Predictions of a model fitted to DFT (not simulated directly):

compound; space group; functional; predicted band gap [eV]
Ta4Ti3Ir2C4; Immm; ML-DFT-r2SCAN; 0.00
NaSr4Ge3; I4/mcm; ML-DFT-r2SCAN; 0.00
Rb2InGe4As7; Pmn2_1; ML-r²SCAN+rVV10; 0.51
Sc2CrF8; C2/m; ML-r²SCAN+U; 1.93
RbCo2Sb2; P3m1; ML-DFT-r2SCAN; 0.00
TaGa2CoSi2Pt18; Pmmm; ML-DFT-r2SCAN; 0.00
LaCaGa3; Pnma; ML-DFT-r2SCAN; 0.00
Hf6Al2InGa2Pd; P1; ML-DFT-r2SCAN; 0.00